These calculated values have been blurred a little, so none is exact

When the carbon-zinc pair (C_Al–Zn_Al) in corundum (aluminium oxide) is calculated with approximate HSE (remark: C_Al–Zn_Al(-3) has rearranged away from the named sites; the host may rearrange around C_Al–Zn_Al(-3); C_Al–Zn_Al(-6) has rearranged away from the named sites; the host may rearrange around C_Al–Zn_Al(-6); C_Al–Zn_Al(-6) may not be converged), the (3-/6-) thermodynamic transition level above the valence band edge is 6.13 eV.

When the aluminum-magnesium pair (Al_Zr–Mg_Hf) in HfZrO4 (hafnium zirconate) (Pc) (modeled as an ordered alloy) is calculated with approximate HSE (remark: the host may rearrange around Al_Zr–Mg_Hf(0); Al_Zr–Mg_Hf can rearrange into a lower defect; the host may rearrange around Mg_Hf(0)), the pair binding energy (energy cost of separating the pair) for Al_Zr (q = 0) + Mg_Hf (q = 0) → (Al_Zr-Mg_Hf) (q = 0) is 1.42 eV.